Surrogate-model predictions

3C-SiC, N(i)^+3 | surrogate HSE06 | migration barrier 2.59 eV
silicon, Fe on Si moving with a neighbouring V_Si in the +1 charge state | surrogate r2SCAN | migration enthalpy 1.31 eV